Neural-network predictions for materials that may not exist:

With ML-r2SCAN+U, we obtain for Mn2Gd2SrO7 [No. 136] an interband ε_2 at 1 eV of 4.6. With ML-DFT-r2SCAN, we obtain for SrPd4S3 [P-4m2] an interband ε_2 at 1 eV of 19. With ML-DFT-r2SCAN, we obtain for CuInTaSe3 [P21/m] an interband ε_2 at 1 eV of 6. Calculations on SnNiTe [No. 198] with ML-DFT-r2SCAN yield an interband ε_2 at 1 eV of 30. Calculations on La4Te4S [No. 12] with ML-r2SCAN+rVV10 yield an interband ε_2 at 1 eV of 5.3. With ML-DFT-r2SCAN, we obtain for Pd2Cu2Zn3Sr5 [No. 146] an interband ε_2 at 1 eV of 30. Calculations on Zn5Tm4Ge6 [No. 36] with ML-DFT-r2SCAN yield an interband ε_2 at 1 eV of 19. Calculations on AuPdY [No. 107] with ML-DFT-r2SCAN yield an interband ε_2 at 1 eV of 23.